| Compound | Symmetry | Case | Functional | Remark | Result |
|---|---|---|---|---|---|
| Pb2SiO4 | Fd-3m | - | ML-HSE06 | - | predicted VBM–CBM gap 2.97 eV |
| aluminum titanium silicon oxide glass (Al<sub>0.82</sub>Ti<sub>0.13</sub>Si<sub>0.05</sub>O<sub>1.59</sub>) | - | - | ML-r2SCAN with HSE06's shift | a learned potential made the glass; this method failed a lab check | predicted Tauc gap energy E<sub>T</sub> 4.34 eV |
| interface of Ba<sub>0.5</sub>Pb<sub>0.5</sub>SnO<sub>3</sub> with PbHfO<sub>3</sub> on SrHfO<sub>3</sub>(001) | - | - | an ML model of a dielectric-dependent hybrid + SOC | this method failed a lab check | ΔE<sub>v</sub> (first layer relative to the second layer) -0.81 eV |
| MgBeCl4 | Cmcm | - | ML-r2SCAN+rVV10 | - | hole mass 2.36 mₑ |
| (1 -1 0) triclinic As1 Cs1 Hg1 O4 surface | P-1 | from the bulk band edges | ML-HSE06 | - | E<sub>vac</sub> − E<sub>VBM</sub> 7.04 eV |
| interface between Ta(110) and BaO-terminated BaZrO<sub>3</sub>(001) (cubic perovskite type) | - | - | ML-r2SCAN+rVV10 with HSE06 band edges | - | Φ<sub>Bn</sub> 0.45 eV |
| RbBiS2 | R-3m | (10-14) surface | ML-r2SCAN+rVV10 | - | E<sub>vac</sub> − E<sub>VBM</sub> 4.55 eV |
| orthorhombic Cr1 F2 Se3 Sr1 | Pmmn | - | ML-HSE06 | without LO-TO splitting | highest-frequency Γ mode without LO–TO splitting 425 cm⁻¹ |
| tetragonal Ba3 Ga17 Ir1 Mg2 | P4/mmm | - | ML-r²SCAN | - | predicted VBM–CBM gap 0.00 eV |
| Hf(0001) on YAlO3(001) (orthorhombic perovskite structure) | - | - | ML-r2SCAN+rVV10 | this method failed a lab check | work of separation (WoS) 2.31 J/m2 |
| largely disordered IrIn–amorphous HfO<sub>2</sub> interface | - | - | ML-r²SCAN | a learned potential made the glass; this method failed a lab check | effective workfunction Φ<sub>eff</sub> 4.32 eV |
| YB2 on AlN(000-1) | - | - | ML-r2SCAN with HSE06 band edges | this method failed a lab check | Φ<sub>Bn</sub> 1.20 eV |